I4/mmm In(110) on P4/ncc Sr3SiO5(101) by ML-r2SCAN+rVV10 with HSE06 band edges (remark: this method failed a lab check) => Schottky barrier height for electrons 2.38 eV
orthorhombic PbBi2S4(100)/orthorhombic strontium hydride (001) interface by ML-r2SCAN+rVV10 with HSE06 band edges => valence band offset E_v(PbBi2S4) − E_v(SrH2) 0.49 eV